Approximate values: calculated results with some random noise added.

[approximate HSE06 hybrid DFT] The pairing energy for EF at the VBM (positive if bound) for Al on Ge's site next to P on Ge's site in diamond-cubic Ge (Fd-3m) is about 0.86 eV.
We consider V_O–V_O in β-Ga2O3, for which the approximate HSE06 hybrid DFT pairing energy for (V_O–V_O)^{••} formed from V_O^{×} + V_O^{••} (positive if bound) is 0.3 eV.
The pairing energy for (La_Hf–Si_Hf)^{••} formed from La_Hf^{•} + Si_Hf^{•} (positive if bound) that approximate PBE0 assigns to Si_Hf–La_Hf in baddeleyite-type HfO2 (remark: the host may rearrange around La_Hf–Si_Hf(+2); the host may rearrange around La_Hf(+1)) is about 0.74 eV.
Approximate HSE06 hybrid DFT pairing energy for (N_C–V_Si)^{×} formed from N_C^{•} + V_Si′ (positive if bound) for V_Si–N_C in 4H-SiC (remark: N_C–v_Si can rearrange into a lower defect; v_Si can rearrange into a lower defect): about 1.56 eV.
According to approximate HSE06 hybrid DFT, the pairing energy for (Mg_Si–N_O)′′′ formed from Mg_Si′′ + N_O′ (positive if bound) for N_O–Mg_Si in alpha-quartz SiO2 (P3221) (remark: Mg_Si–N_O(-3) may not be converged; Mg_Si–N_O can rearrange into a lower defect) equals -2.19 eV.
Evaluating the pairing energy for EF at the CBM (positive if bound) for F on O's site next to N on O's site in cubic Sc2O3 (Ia-3) with approximate HSE06 hybrid DFT gives about -0.47 eV.
The pairing energy for Fermi level at the host's own trapped hole's level (positive if bound) that approximate HSE06 hybrid DFT assigns to Sc_Hf–Lu_Hf in monoclinic HfO2 (P21/c) (remark: the host may rearrange around Lu_Hf–Sc_Hf(+2); the host may rearrange around Sc_Hf(+1)) is about 0.4 eV.
This section concerns Ti_Zr–C_O in m-ZrO2 (remark: the host may rearrange around C_O–Ti_Zr(+6); C_O–Ti_Zr(+6) may not be converged; C_O(+6) may not be converged; the host may rearrange around Ti_Zr(+2)), whose pairing energy for Fermi level at the host's own trapped hole's level (positive if bound) in approximate HSE06 hybrid DFT is about 0.1 eV.
In this work, the pairing energy for EF at the CBM (positive if bound) for S_P–P_In in ZB InP at the approximate HSE06 hybrid DFT level is 1.0 eV.
For the pairing energy for (H_i–H_i)^{×} formed from H_i′ + H_i^{•} (positive if bound) for interstitial H next to interstitial H in HfZrO4 (Pc, an ordered alloy), the approximate PBE0 value is about 0.44 eV.
Approximate HSE06 hybrid DFT predicts the pairing energy for Fermi level at the host's own trapped hole's level (positive if bound) for Nb_Ti–Al_Ti in tetragonal SrTiO3 (I4/mcm) (remark: sensitive to the host's soft mode; the perfect host can distort, which the reference lacks) to be -0.11 eV.
Result for V_B–Si_B in cubic BAs (F-43m), approximate r2SCAN meta-GGA level, pairing energy for (Si_B–V_B)′′ formed from Si_B^{•} + V_B′′′ (positive if bound): about 1.57 eV.
What does approximate HSE06 hybrid DFT give for the pairing energy for Fermi level at the host's own trapped hole's level (positive if bound) of H_i–F_O in quartz-type GeO2? about -0.71 eV.
For reference, the approximate HSE06 hybrid DFT pairing energy for EF at the CBM (positive if bound) for O_N–F_O in Si2N2O (Cmc21) (remark: some electrons of O_N(-3) may be the host's own) is about -0.84 eV.
